# ML estimates

ZnF2 (100) [P4_2/mnm]/GaS (0001) [P6_3/mmc] heterointerface | ML-r2SCAN+rVV10 with HSE06 band edges | valence offset (film less substrate) -4.11 eV
triclinic Ta4Nb2Se27 [P1], N_{Se} | ML-r2SCAN+rVV10 with HSE06 band edges (remark: further charges may be stable) | transition level above valence band (0/-1) 0.91 eV
Pd2B (010) [Pnnm]/YCuS2 (100) [Pnma] Schottky contact | ML-r2SCAN+rVV10 with HSE06 band edges (remark: this method failed a lab check) | electron barrier 1.10 eV
rhombohedral CsAl2Si2F15 [R-3c] | ML-r²SCAN | predicted band gap 7.71 eV